Estimates only: a machine-learned model predicted what each named method would give, and no value below is a calculation or measurement. Some random noise has been added.

For O at a site normally held by Si and one Zn atom in place of a host Si atom in adjacent positions in the SiGe (F-43m) lattice, the estimated HSE06 binding energy (drop in energy from two distant neutral defects to one neutral pair) is 1.16 eV.
Going by estimated HSE06, the pairing energy (isolated neutral defects minus neutral pair, positive if bound) for one Cu atom in an interstitial position and the S interstitial side by side in zinc-blende GaP should be 1.3 eV.
With exchange and correlation described by estimated HSE06, the neutral-pair binding energy (positive when the pair is more stable than its separate neutral parts) for the nearest-neighbour pair of the S-on-Ge substitution and Ag at an interstitial site in Ge (Fd-3m) is 0.9 eV.
At the estimated r2SCAN level, the relaxed separation energy per unit area for the W(110)/MnP-type PtSi(111) interface with 9.0 atoms/nm² of H (remark: not checked against measurements) is 1.8 J/m2.
Method: estimated r2SCAN+rVV10; property: relaxed work of adhesion; structure: YAlO3(100) (orthorhombic perovskite structure) covered first with Cl at an areal density of 10.5 nm^-2 and then with RuAl(110) (remark: this method failed a lab check: a work of adhesion's change between two substrates); value: 0.7 J/m2.
Estimated r2SCAN | a film of TiN(001) on MnP-type NiGe(210) with H impurities at 1.1e15 cm⁻² at the interface (remark: not checked against measurements) | relaxed work of adhesion | 0.3 J/m²
In estimated r2SCAN, the bulk-to-interface segregation energy associated with interstitial Mn at the boundary between Si(110) and a film of V (remark: an idealized interface) is -2.9 eV.
In the case of a cluster of one Bi and two Si substituted next to a vacancy in germanium (remark: all defects neutral), the overall binding energy from estimated HSE06 is 2.2 eV.
System: an overlayer of Mo(110) on Co-ended CoSi(111) (FeSi structure) with F impurities at 4.0e14 cm⁻² at the buried interface (remark: not checked against measurements); functional: estimated r2SCAN; relaxed work of separation (impurity left on the energetically preferred surface): 2.0 J/m2.
Evaluating the binding energy (energy released when two neutral defects form a neutral pair) for the 1NN complex of one Mn atom in an interstitial position with an interstitial Cl atom in Ge with estimated HSE06 gives 0.3 eV.
Entry for a single S atom replacing O in the first coordination shell of Ti on the Zr sublattice in monoclinic ZrO2: estimated HSE06 defect-pair binding energy (all species neutral, positive for attraction) = about 1.5 eV.
